All results below come from a machine-learned surrogate that estimates what the named method would give; none is a calculation or measurement. Some random noise has been added.

If ML-estimated DFT (r2SCAN) is used for an overlayer of V(110) on HfC(110) (rock salt type) with 6.6 atoms/nm² of B at the buried interface (remark: not checked against measurements), the resulting work of separation (relaxed separated slabs minus the joined interface, per unit area, with the impurity on its preferred side) is 4.8 J m-2.
The short answer is that the ML-estimated hybrid DFT (HSE06) association energy for neutral pair from neutral constituents (positive means attraction) for the carbon–sodium complex (C(Ge)–Na(i)) in zinc blende SiGe (an ordered alloy) is 0.1 eV.
The ML-estimated DFT (r2SCAN) value of the relaxed separation work (lower of the values for leaving the impurity on the film or on the substrate) for Cu(111) on TiN(001) (rock salt type) with 7.0e14 S atoms per square centimetre between them (remark: not checked against measurements) is 1.12 J m-2.
Question: For a single Zn atom replacing Si at the buried interface of Er (hcp)-covered Si(001) (remark: an idealized interface), what is the interface segregation energy (lowest-energy interface site minus semiconductor bulk site) in ML-estimated DFT (r2SCAN)? Answer: -2.0 eV.
ML-estimated DFT (r2SCAN) puts the bulk-to-interface segregation energy for an interstitial H atom at the Si(001) face beneath a layer of Hf5Ge3 (Mn5Si3 type) (remark: an idealized interface) at about -0.86 eV.
For a single Te atom replacing S in the first coordination shell of substitutional F on the S site in 1L-MoS2, we find the ML-estimated hybrid DFT (HSE06) binding energy (cost of moving the two defects far apart, all species neutral) to be 0.41 eV.
ML-estimated hybrid DFT (HSE06) | a pair made of a substitutional Fe atom and a substitutional Sb atom in silicon-I | binding energy of the complex (positive if bound) for neutral defects | 1.5 eV
Modelling Au(111) on WO3(001) (monoclinic tungsten trioxide type) with Mn at 1/4 monolayer coverage trapped beneath the film (remark: this method failed a lab check: a work of adhesion's change between two substrates) with ML-estimated r²SCAN+rVV10, one finds that the work of adhesion (energy per area to part the interface into relaxed surfaces, leaving the impurity where the energy is lower) is about 0.70 J m-2.
For a system consisting of the palladium-copper pair ($\mathrm{Pd_{Si}}$–$\mathrm{Cu_{i}}$) in N$_2$OSi$_2$ (Cmc2$_1$, No. 36), the ML-estimated hybrid DFT (HSE06) binding energy for neutral defects (isolated defects minus complex) is 5.3 eV.
For a system consisting of the vacancy-dopant cluster P4V in diamond-cubic Ge with the Au interstitial attached, the ML-estimated hybrid DFT (HSE06) interstitial trapping energy (energy before capture minus energy after, neutral charge states throughout) is about 3.86 eV.
Note that the ML-estimated DFT (r2SCAN) bulk-to-interface transfer energy (dopant energy at the best interface site minus that in the semiconductor) for the P_Si substitutional defect at the interface of Si(111) with an overlayer of K (remark: an idealized interface) is -1.8 eV.
Based on ML-estimated hybrid DFT (HSE06), the binding energy of the complex (neutral defects, positive if bound) for Cu on Ge's site next to Mg on Si's site in zinc-blende SiGe (F-43m, an ordered alloy) is estimated at 1.0 eV.
Turning to Sb(0001) in contact with C-terminated W2C(110) (ζ-Fe2N type) across an interface containing C at a coverage of 2.12 ML (remark: not checked against measurements), the ML-estimated DFT (r2SCAN) relaxed separation work amounts to 0.2 J m-2.
